the Cs2Te2S (11-1) surface (P21) was studied in ML-r²SCAN+rVV10, where its γ_surf equals 0.26 J/m².
Within ML-r2SCAN meta-GGA, the Os5SbB2 (101) surface (I4/mcm) is found to have a γ_surf of 1.79 J/m².
Within ML-r²SCAN+rVV10, the Na3Ga2BiTe5 (10-10) surface (R32) is found to have a γ_surf of 0.36 J/m².
the Ba5TeS4 (40-3) surface (C2/m) was studied in ML-r²SCAN+rVV10, where its γ_surf equals 0.45 J/m².
the La3SbSe6 (301) surface (P21/m) was studied in ML-r²SCAN+rVV10, where its γ_surf equals 0.55 J/m².
Within ML-r²SCAN+rVV10, the (110) surface of MnH16C11SO10 (P41212) is found to have a γ_surf of 0.27 J/m².
Within ML-r2SCAN meta-GGA, the (100) surface of SrCu7O12 (Im-3) is found to have a γ_surf of 1.16 J/m².
The (211) surface of HfMnIn (Imma) was studied in ML-r2SCAN meta-GGA, where its γ_surf equals 1.41 J/m².
the BaTiW4 (210) surface (F-43m) was studied in ML-r2SCAN meta-GGA, where its γ_surf equals 1.28 J/m².
Within ML-r²SCAN+rVV10, the Ga5Bi3 (103) surface (I4/mcm) is found to have a γ_surf of 0.46 J/m².
the aluminum monoxycarbide (10-10) surface (P-6m2) was studied in ML-r2SCAN meta-GGA, where its γ_surf equals 1.65 J/m².
The (001) surface of HfZr2Sb4 (I-42d) was studied in ML-r2SCAN meta-GGA, where its γ_surf equals 0.69 J/m².
Within ML-r2SCAN meta-GGA, the (21-1) surface of Y2HfPbW2O12 (P2) is found to have a γ_surf of 0.88 J/m².
the Pd5Au2Hg2Sb (01-15) surface (R-3m) was studied in ML-r2SCAN meta-GGA, where its γ_surf equals 0.90 J/m².
the HfSc4Ta3Pt2 (100) surface (Immm) was studied in ML-r²SCAN+rVV10, where its γ_surf equals 1.99 J/m².
The (010) surface of BaSrPb2S6 (Pmc21) was studied in ML-r2SCAN meta-GGA, where its γ_surf equals 0.38 J/m².
the La3ONSe2 (20-1) surface (C2/m) was studied in ML-r2SCAN meta-GGA, where its γ_surf equals 0.50 J/m².
Within ML-r2SCAN meta-GGA, the Sr3ZnO4 (201) surface (P4/mmm) is found to have a γ_surf of 0.71 J/m².
Within ML-r²SCAN+rVV10, the Eu2CdTl (111) surface (Fm-3m) is found to have a γ_surf of 0.89 J/m².
Within ML-r²SCAN+rVV10, the (01-18) surface of BiLu3Te2 (R-3m) is found to have a γ_surf of 0.74 J/m².
Within ML-r2SCAN meta-GGA, the Cd2CuO2Cl (0001) surface (R-3m) is found to have a γ_surf of 0.36 J/m².
Within ML-r2SCAN meta-GGA, the OPd2B (10-11) surface (P6222) is found to have a γ_surf of 1.05 J/m².
Within ML-r²SCAN+rVV10, the Ba2Y2O5 (001) surface (Cmcm) is found to have a γ_surf of 1.01 J/m².
the V4IrC2 (021) surface (Cmcm) was studied in ML-r2SCAN meta-GGA, where its γ_surf equals 2.82 J/m².
Within ML-r2SCAN meta-GGA, the Sr4InBi4 (110) surface (P-43n) is found to have a γ_surf of 0.47 J/m².
the Ir5AlSi2 (001) surface (Immm) was studied in ML-DFT (PBEsol), where its γ_surf equals 2.16 J/m².
Within ML-r²SCAN+rVV10, the (100) surface of Mg (Fm-3m) is found to have a γ_surf of 0.84 J/m².
Within ML-r²SCAN+U, the (0001) surface of Sr7Mn4Cu3O14 (R-3m) is found to have a γ_surf of 0.98 J/m².
the MgMnW3N5 (10-10) surface (P63mc) was studied in ML-r2SCAN meta-GGA, where its γ_surf equals 2.51 J/m².
Within ML-r²SCAN+rVV10, the (10-13) surface of ZnBr2 (P-3m1) is found to have a γ_surf of 0.22 J/m².
Within ML-r2SCAN meta-GGA, the (010) surface of Li3AuS2 (Ibam) is found to have a γ_surf of 0.42 J/m².
the hafnium pentatelluride (10-10) surface (P3221) was studied in ML-r²SCAN+rVV10, where its γ_surf equals 0.23 J/m².